Surrogate-model predictions

ML-r2SCAN gives Cd_Si with a neighbouring V_Si, q = +2 in 3C-SiC a migration barrier of 4.86 eV.